Estimates for ideal, clean interfaces

ML-predicted r²SCAN+rVV10 gives Pm-3m NiAl(111) on Fm-3m CaO(100) (remark: this method failed a lab check: work of separation) an ideal work of separation of 1.42 J m⁻². ML-predicted r²SCAN+rVV10 gives orthorhombic Pd$_2$B(010) on a hexagonal Zr$_5$Si$_3$(10-11) substrate an ideal work of separation of 3.64 J m⁻².